Machine-learning estimates for known or invented materials (not simulated directly).

Q: What does ML-r²SCAN give for an amorphous SiO<sub>2</sub>/HfO<sub>2</sub> gate stack with 50% Be–50% Gd oxide dipole layer (remark: a learned potential made the glass; this method failed a lab check; the HfO2 is largely crystalline)?
A: The V<sub>t</sub> shift is -0.230 V.